orthorhombic K$_2$Sr$_3$Li$_8$F$_{16}$ in Pbam | ML-r2SCAN meta-GGA | electron polaron mass 2.3 m_e
rhombohedral LuBi$_3$O$_6$ in R-3 | ML-r2SCAN meta-GGA | electron polaron mass 2.2 m_e
monoclinic zirconium(IV) molybdate in C2/c | ML-r2SCAN meta-GGA | electron polaron mass 3.2 m_e
monoclinic selenium monoxide in C2 | ML-r2SCAN meta-GGA | electron polaron mass 1.5 m_e